ML-DFT (r2SCAN) predicts that monoclinic SiTe2O6 [No. 15] has a hole effective mass mp* of 2.65 m_0.
ML-DFT (r2SCAN) predicts that orthorhombic KBi3O4I2 [No. 38] has a hole effective mass mp* of 1.28 m_0.
ML-r2SCAN+rVV10 gives SrNb2O6(010) (P2_1/c) on a RbLuSe2(10-14) (R-3m) substrate (remark: this method failed a lab check) an ideal work of separation of 0.84 J/m^2.
ML-DFT (r2SCAN) predicts that tetragonal MgAs2Si (001) [No. 122] (from the bulk band edges) has a valence band maximum below the vacuum level of 5.58 eV.
ML-r2SCAN with HSE06 band edges predicts that TiZn2 on 4H-SiC(0001) (remark: this method failed a lab check) has a Schottky barrier Φn of 0.98 eV.
ML-DFT (r2SCAN) predicts that orthorhombic ZnSn2O5 [No. 36] (at 300 K) has an isotopically pure lattice thermal conductivity of 6.7 W/(m K).
ML-DD-RSH-CAM gives a substitutional phosphorus impurity at the silicon site in hexagonal SiC [No. 186] (remark: further charges may be stable) a (+/0) CTL above the VBM of 3.32 eV.
ML-DFT (r2SCAN) gives YB12 on 3C-SiC(001) an areal energy density of the interface of 2.07 J/m^2.
ML-DFT (r2SCAN) gives a neutral vacancy on the oxygen sublattice in rhombohedral GaO [No. 166] (O-rich) an E_form of 4.63 eV.
ML-DFT (r2SCAN) gives the interface between Mg2La and c-BN(001) an areal energy density of the interface of 2.69 J/m^2.
ML-r2SCAN+rVV10 gives In24.3Mg9.6Al8O58.1 glass (remark: a learned potential made the glass) a Young's modulus of 116 GPa.
ML-DFT (r2SCAN) predicts that Ca2Zn5Cu5Au8 [C2/m] has a heat of formation of -0.31 eV atom⁻¹.
ML-DFT (r2SCAN) gives Zn and Sn on each other's sites in Ti2Zn5Sn3P10 [P21] (charge: 0) a ΔE for site exchange of a nearby atom pair of 0.32 eV.
ML-DFT (r2SCAN) predicts that monoclinic AuBiGeO5 [No. 11] has a heat of formation of -1.10 eV atom⁻¹.
ML-hybrid DFT (HSE06) gives monoclinic Zr(C2O4)(OH)2 [No. 15] an optical permittivity ε_opt of 2.97.
ML-r2SCAN with HSE06 band edges predicts that N on S's site in Ir2S3 [Pbcn] (in the growth that favours it most) (remark: further charges may be stable) has a defect formation energy E^f for a mid-gap Fermi level of 2.97 eV.